At the ML-r2SCAN+rVV10 with HSE06 band edges level, I4/mmm MoSi2(001) on Pnma GeS(100) (remark: this method failed a lab check) shows an n-type barrier height of 0.81 eV. At the ML-r2SCAN+rVV10 with HSE06 band edges level, P4/mmm TaRu(101) on I-42m Zr3GeO8(001) (remark: this method failed a lab check) shows an n-type barrier height of 1.32 eV. At the ML-r2SCAN+rVV10 with HSE06 band edges level, the Nb2Se3(10-1) (P21/m)/Ba4Sb2O(001) (I4/mmm) contact (remark: this method failed a lab check) shows an n-type barrier height of 1.02 eV. According to ML-r2SCAN+rVV10 with HSE06 band edges, I4/mcm W2B(001) on F-43m TmNiSb(110) (remark: this method failed a lab check; 4f levels left out) has an n-type barrier height of 0.09 eV. At the ML-r2SCAN+rVV10 with HSE06 band edges level, Cmcm YGe3(010) on R-3 NiTiO3(0001) (remark: this method failed a lab check) shows an n-type barrier height of 0.72 eV. According to ML-r2SCAN+rVV10 with HSE06 band edges, the ditungsten boride (101) (I4/mcm)/aluminum phosphide (110) (F-43m) contact (remark: this method failed a lab check) has an n-type barrier height of 0.69 eV. According to ML-r2SCAN+rVV10 with HSE06 band edges, the nickel ditelluride (0001) (P-3m1)/tetraindium tritelluride (010) (Pnnm) contact (remark: this method failed a lab check) has an n-type barrier height of 0.40 eV. According to ML-r2SCAN+rVV10 with HSE06 band edges, the diiridium phosphide (110) (Fm-3m)/MgPSe3(0001) (R-3) contact (remark: this method failed a lab check) has an n-type barrier height of 1.45 eV. According to ML-r2SCAN+rVV10 with HSE06 band edges, Fm-3m Pd(110) on C2/c SrGa4O7(100) (remark: this method failed a lab check) has an n-type barrier height of 1.86 eV. According to ML-r2SCAN+rVV10 with HSE06 band edges, the diiridium phosphide (111) (Fm-3m)/Ba5Ta4O15(0001) (P-3m1) contact (remark: this method failed a lab check) has an n-type barrier height of 0.92 eV. At the ML-r2SCAN+rVV10 with HSE06 band edges level, the Nb3B2(100) (P4/mbm)/calcium fluoride (111) (Fm-3m) contact (remark: this method failed a lab check) shows an n-type barrier height of 2.41 eV. According to ML-r2SCAN+rVV10 with HSE06 band edges, the erbium antimonide (100) (Fm-3m)/barium orthoplumbate (001) (I4/mmm) contact (remark: this method failed a lab check; 4f levels left out) has an n-type barrier height of -0.14 eV. At the ML-r2SCAN+rVV10 with HSE06 band edges level, the AuSn4(001) (Ccce)/AgLaOS(001) (P4/nmm) contact (remark: this method failed a lab check) shows an n-type barrier height of 1.61 eV. According to ML-r2SCAN+rVV10 with HSE06 band edges, the niobium arsenide (001) (I41md)/silver thiophosphate (010) (Pmn21) contact, fit 2 (remark: this method failed a lab check) has an n-type barrier height of 1.36 eV. According to ML-r2SCAN+rVV10 with HSE06 band edges, the CoPt(100) (P4/mmm)/Zn3Mo2O9(001) (P21/m) contact (remark: this method failed a lab check) has an n-type barrier height of 1.47 eV. At the ML-r2SCAN+rVV10 with HSE06 band edges level, Fm-3m Co2FeAl(110) on R-3c LaAlO3(11-20) (remark: this method failed a lab check) shows an n-type barrier height of 1.44 eV. According to ML-r2SCAN+rVV10 with HSE06 band edges, the cesium(110) (Im-3m)/tin dioxide (110) (P42/mnm) contact (remark: this method failed a lab check) has an n-type barrier height of -0.55 eV. According to ML-r2SCAN+rVV10 with HSE06 band edges, P21/m TaSe3(001) on Fm-3m LiF(100) (remark: this method failed a lab check) has an n-type barrier height of 5.58 eV. According to ML-r2SCAN+rVV10 with HSE06 band edges, P-3m1 NiTe2(0001) on Ama2 Sr2GeSe4(010) (remark: this method failed a lab check) has an n-type barrier height of 1.88 eV. At the ML-r2SCAN+rVV10 with HSE06 band edges level, the ThIr5(0001) (P6/mmm)/beryllium diphosphide (110) (C2/c) contact (remark: this method failed a lab check) shows an n-type barrier height of 0.81 eV. According to ML-r2SCAN+rVV10 with HSE06 band edges, the B13C2(0001) (R-3m)/Cu2HgGeS4(110) (I-42m) contact (remark: this method failed a lab check) has an n-type barrier height of 0.36 eV. According to ML-r2SCAN+rVV10 with HSE06 band edges, the Ta4AlC3(0001) (P63/mmc)/Ca3SnO(110) (Pm-3m) contact (remark: this method failed a lab check) has an n-type barrier height of 0.59 eV. At the ML-r2SCAN+rVV10 with HSE06 band edges level, Pm-3m ScPd3(111) on R-3 NaBiO3(0001) (remark: this method failed a lab check) shows an n-type barrier height of -0.77 eV. At the ML-r2SCAN+rVV10 with HSE06 band edges level, the scandium monosulfide (100) (Fm-3m)/lanthanum nitride (100) (Fm-3m) contact (remark: this method failed a lab check) shows an n-type barrier height of -0.65 eV.